crystal	method	remark	work of separation [J/m²]
BL NbOsTe₄	ML-r2SCAN+rVV10	this method failed a lab check	0.374
BL VNiTe₅	ML-r2SCAN+rVV10	this method failed a lab check	0.374
bilayer Ag2WS4	ML-r2SCAN+rVV10	this method failed a lab check	0.232
BL Pb₃As₂Te₆	ML-r2SCAN+rVV10	this method failed a lab check	0.349
BL Sb₂GeTe₄	ML-r2SCAN+rVV10	this method failed a lab check	0.327
BL LaCl(OH)₂	ML-r2SCAN+rVV10	this method failed a lab check	0.666
bilayer TiMgS4	ML-r2SCAN+rVV10	this method failed a lab check	0.330
BL LiOH	ML-r2SCAN+rVV10	this method failed a lab check	0.307
bilayer MgCl₂ (space group 164)	ML-r2SCAN+rVV10	this method failed a lab check	0.168
bilayer Zr2SiAsTe2	ML-r2SCAN+rVV10	this method failed a lab check	0.412
BL LuBr(OH)₂	ML-r2SCAN+rVV10	this method failed a lab check	0.747
bilayer Na2Sn(OH)6	ML-r2SCAN+rVV10	this method failed a lab check	0.434
bilayer La₂GeI₂ (space group 166)	ML-r2SCAN+rVV10	this method failed a lab check	0.197
BL RuOCl₂	ML-r2SCAN+rVV10	this method failed a lab check	0.270
bilayer CuBr₂ (space group 166)	ML-r2SCAN+rVV10	this method failed a lab check	0.219
BL SrI₂O₄	ML-r2SCAN+rVV10	this method failed a lab check	0.457
BL PdBr₂	ML-r2SCAN+rVV10	this method failed a lab check	0.262
bilayer VCl3	ML-r2SCAN+rVV10	this method failed a lab check	0.199
BL Ta₂GeSe₆	ML-r2SCAN+rVV10	this method failed a lab check	0.330
BL Bi₂S₂O	ML-r2SCAN+rVV10	this method failed a lab check	0.351
BL Zn₂Al₂S₅	ML-r2SCAN+rVV10	this method failed a lab check	0.412
BL ZrTe₅	ML-r2SCAN+rVV10	this method failed a lab check	0.270
BL RuOI₂	ML-r2SCAN+rVV10	this method failed a lab check	0.290
BL FeBr₂	ML-r2SCAN+rVV10	this method failed a lab check	0.214
BL TaOF₃	ML-r2SCAN+rVV10	this method failed a lab check	0.387
BL SrB₂Se₆	ML-r2SCAN+rVV10	this method failed a lab check	0.353
BL AgC₂S₂O₆F₆	ML-r2SCAN+rVV10	this method failed a lab check	0.157
BL GaS₃	ML-r2SCAN+rVV10	this method failed a lab check	0.277
BL ScOBr	ML-r2SCAN+rVV10	this method failed a lab check	0.213
bilayer AcTi2Se	ML-r2SCAN+rVV10	this method failed a lab check	0.397
BL ZrSeTe	ML-r2SCAN+rVV10	this method failed a lab check	0.300
BL NiSeO₃	ML-r2SCAN+rVV10	this method failed a lab check	0.344